These calculated values have been blurred a little, so none is exact.

For reference, the approximate r²SCAN lowest site segregation energy ΔE_seg for I dissolved in Pt at 450 K is -1.5 eV.
Approximate PBE0 | a hydrogen–magnesium defect pair (H_i–Mg_B) in h-BN (P6_3/mmc, no. 194) | association energy (isolated defects minus complex) for Mg_B^- + H_i^+ → (Mg_B-H_i)^0 | about 3.55 eV
Estimated migration barrier along [0 0 1] for interstitial nickel (Ni_i) diffusion in zircon-type ZrSiO4 (doubly positive, unpaired electrons: 2) (approximate HSE): 1.27 eV.
According to approximate r²SCAN, the monovacancy formation energy for Mg migration by the vacancy mechanism in Nb (Im-3m, bcc, on Nb's site, paired with a vacancy of Nb) equals about 2.94 eV.
Q: What is the approximate HSE association energy (isolated defects minus complex) for neutral pair from neutral constituents for a tantalum–silicon defect pair (Ta_Zr–Si_Zr) in monoclinic ZrO2? A: about -0.51 eV.
The value we adopt for the approximate r²SCAN ΔE relative to the closest pair (lowest found, q = +1, d = 5.68 Å) of As on Ge's site next to Sn on Ge's site in diamond-cubic Ge (Fd-3m) is 0.20 eV.
For reference, the approximate r²SCAN+rVV10 with HSE06 band edges electron barrier from the bottom layer into the top layer for the PtSTe/MoS2 vdW heterojunction is 0.41 eV.
The approximate HSE number for the hole barrier from In0.5Al0.5As into In0.5Ga0.5As of the interface between In0.5Al0.5As and the In0.5Ga0.5As(001) substrate is about 0.03 eV.
The approximate r²SCAN number for the change in band lineup (In0.5Al0.5As minus In0.5Ga0.5As) of substitutional B on the Al, Ga or In site at the In0.5Al0.5As/In0.5Ga0.5As(001) heterointerface (at a coverage of 0.72 × 10¹⁴ atoms cm⁻²) is about 0.0 eV.
Our approximate r²SCAN+rVV10 with HSE06 band edges estimate of the electron barrier from the bottom layer into the top layer for the GaS/W0.25Mo0.75S2 vdW heterojunction is about 0.82 eV.
As for a scandium–germanium defect pair (Sc_Zr–Ge_Zr) in monoclinic ZrO2 (P2_1/c, no. 14) (remark: the host may rearrange around Ge_Zr–Sc_Zr(+1); the host may rearrange around Sc_Zr(+1)), the association energy (isolated defects minus complex) for Fermi level at the host's own trapped hole's level with approximate HSE comes out at 0.02 eV.
